Read every value below as a machine-learned estimate of what the stated method would give, not as a calculation or measurement. Some random noise has been added.

The binding energy that ML-predicted HSE06 assigns to Ga substituting for Si and one C atom in place of a host Si atom in adjacent positions in the SiGe, ordered as zinc blende (the real alloy is random) lattice (remark: all defects neutral) is about 0.5 eV.
Based on ML-predicted r2SCAN+rVV10, the separation energy per unit area (after relaxation, impurity kept on the side that minimizes the energy) for the Cd(0001)/SiC(110) (zinc blende structure) boundary decorated with 1/3 ML of H (remark: this method failed its lab check) is estimated at about 1.07 J/m2.
Modelling an added Nb atom on top of the layer and an extra Al atom on the monolayer side by side in monolayer WS2 with ML-predicted HSE06, one finds that the pair dissociation energy (energy needed to split the neutral pair into isolated neutral defects) is 0.7 eV.
According to ML-predicted r2SCAN, the segregation energy (minimum dopant energy over interface sites minus its energy within the semiconductor) for the Au interstitial at the buried interface of NbPtSi (relaxed from COD 1522281)-covered Si(001) (remark: an idealized interface) equals -2.4 eV.
The table lists the ML-predicted r2SCAN segregation energy per dopant atom for one Mo atom in an interstitial position at the interface that SiGe(001) forms with EuSi2 (remark: an idealized interface) as -2.15 eV.
For interstitial Pt located at the SiGe(110)/Ti boundary (remark: an idealized interface), the minimum segregation energy (interface minus semiconductor interior, at the most favourable site) at the ML-predicted r2SCAN level of theory is about -2.8 eV.
ML-predicted HSE06 puts the neutral binding energy (referenced to the two isolated neutral defects, positive if pairing is favoured) for a complex of one Li atom in place of a host Si atom and a single Ag interstitial at nearest-neighbour separation in Si at about 3.8 eV.
With exchange and correlation described by ML-predicted HSE06, the total binding energy (fully separated minus clustered, neutral charge states throughout) for the vacancy-dopant cluster Al2Bi2V in Ge (Fd-3m) is about 4.0 eV.
For a complex of Ba occupying one Al site and the Bi-on-As substitution at nearest-neighbour separation in AlAs (remark: all defects neutral), the defect-defect binding energy at the ML-predicted HSE06 level of theory is 0.4 eV.
The ML-predicted r2SCAN result for the interfacial segregation energy (energy at the preferred interface site, taking the semiconductor interior as zero) of a single vanadium interstitial sitting between the ZrSi2 film and the Si(110) surface (remark: an idealized interface) is about -2.1 eV.
Property: association energy (energy released on pairing, with all species neutral); system: Ge (Fd-3m) containing Hf at a site normally held by Ge and Mn occupying one Ge site as nearest neighbours; ML-predicted HSE06 value: about 1.14 eV.
For the Te-on-O substitution immediately neighbouring Au on the Cu sublattice in Cu2O (Pn-3m), we find the ML-predicted HSE06 defect-pair binding energy (all species neutral, positive for attraction) to be about 0.36 eV.
[ML-predicted r2SCAN] The segregation energy per atom (most stable interface position minus a position inside the semiconductor) for Au at an interstitial site at the junction of amorphous Ga2O3 and Si3Ge(001) (remark: an idealized interface; a learned potential made the glass) is about -1.9 eV.
Result for an adsorbed Zr atom paired with the Al adatom at nearest-neighbour distance in monolayer MoTe2, ML-predicted HSE06 level, neutral-state binding energy: 2.47 eV.
System: the nearest-neighbour configuration of a single S interstitial and the Nb_i defect in germanium; functional: ML-predicted HSE06; defect-pair binding energy (all species neutral, positive for attraction): 1.1 eV.
